Machine-learning estimates, not calculations

surrogate HSE06 hybrid DFT predicts that the Ni_Hf-Cuᵢ complex in monoclinic hafnium(IV) oxide has a binding energy E_b for Ni_Hf× + Cuᵢ•• → (Ni_Hf–Cuᵢ)•• (positive = bound) of 0.82 eV.
ML-estimated HSE06 hybrid DFT gives the La_Zr-Nᵢ complex in ordered Hf₀.₅Zr₀.₅O₂ (Pc, #7) (atomically ordered alloy) a binding energy E_b for La_Zr′ + Nᵢ••••• → (La_Zr–Nᵢ)•••• (positive = bound) of 1.27 eV.